Approximate values: calculated results with some random noise added.

Going by approximate HSE, the (0/−1) CTL below the CBM for hafnium on the zirconium site next to aluminum on the zirconium site in monoclinic zirconium dioxide (P2₁/c) should be 4.32 eV.
This section concerns Cl on O's site next to La on Al's site in α-Al2O3 (R-3c), whose E_bind (> 0 is attractive) for neutral defects in approximate HSE is 0.51 eV.
Here the hole Schottky barrier for Pm3̄m MgPd (110) on R3c BiFeO₃ (112̄0) (remark: this method failed a lab check: a barrier's change between two metals on one substrate) is given by approximate r2SCAN+rVV10 with HSE06 band edges as 2.01 eV.
What does approximate r2SCAN+rVV10 with HSE06 band edges give for the hole Schottky barrier of P4/mmm NbIr (110) on P2₁3 FeSi (100) (remark: this method failed a lab check: a barrier's change between two metals on one substrate)? about 0.46 eV.
Density functional theory with approximate HSE puts the E_bind (> 0 is attractive) for Si_Al (q = +1) + Hᵢ (q = +1) → (Si_Al–Hᵢ) (q = +2) for Si on Al's site next to interstitial H in zinc-blende AlAs (F-43m) at -0.52 eV.
Our approximate r²SCAN estimate of the metastable (+1/0) CTL above the VBM for Ga on Cd's site next to interstitial H in zinc-blende CdTe (F-43m) is 0.00 eV.
If you need the E_bind (> 0 is attractive) for neutral defects for F on O's site next to a vacancy of Zn in wurtzite ZnO (P63mc), approximate HSE gives 3.42 eV.
Approximate r²SCAN segregation energy per point defect for a 2-fold supercell of the (101̄1) grain boundary in ruthenium with one expanded site and one compressed site left vacant: about -0.2 eV.
With exchange and correlation described by approximate HSE, the maximum saddle-point energy of jumps in which the solute moves for diffusion of aluminum-site hafnium via aluminum vacancies in Al₂O₃ (aluminum oxide) (C2/m, θ-phase, charge state -2) is 1.9 eV.
Property: E_bind (> 0 is attractive) for Si_Hf (q = +1) + Ti_Hf (q = 0) → (Si_Hf–Ti_Hf) (q = +1); system: titanium on the hafnium site next to silicon on the hafnium site in polar orthorhombic hafnia (Pca2₁); approximate r²SCAN value: 0.36 eV.
Approximate HSE predicts the E_bind (> 0 is attractive) for neutral defects for tin on the gallium site next to aluminum on the zinc site in InGaZnO₄ (IGZO) (P2/m, ordered mixed crystal) to be -0.67 eV.
The approximate HSE prediction for the E_bind (> 0 is attractive) for neutral defects of Si on Ga's site next to Zr on Ga's site in β-Ga2O3 (C2/m) is about 0.10 eV.
Note on a bilayer with BN on top of MoSi₂N₄: conduction band offset (BN relative to MoSi₂N₄) with approximate r2SCAN+rVV10 with HSE06 band edges is 2.29 eV.
Entry for WSeS on Mo0.5W0.5Se2: approximate r2SCAN+rVV10 with HSE06 band edges conduction band offset (WSeS relative to Mo₀.₅W₀.₅Se₂) = -0.32 eV.
The approximate r²SCAN data give the interface segregation energy with respect to a bulk-like site in GaAs for carbon substituted for arsenic or phosphorus at the interface between In₀.₅Ga₀.₅P and the GaAs(001) substrate (0.78·10¹⁴ at./cm²) as 0.05 eV.
This section concerns interstitial boron (Bᵢ) diffusion in ZnO (zinc oxide) (P6₃mc, wurtzite, charge state +3), whose upper bound for the barrier height of long-range 3-D migration in approximate r²SCAN is 1.40 eV.
Note on Cl on S's site next to Cl on S's site in zinc-blende ZnS (F-43m) (remark: the host may rearrange around Cl_S–Cl_S(0)): E_bind (> 0 is attractive) for neutral defects with approximate HSE is about 1.4 eV.
Our approximate r²SCAN estimate of the (+2/+1) CTL above the VBM for aluminum on the yttrium site in bixbyite yttria is about -0.03 eV.
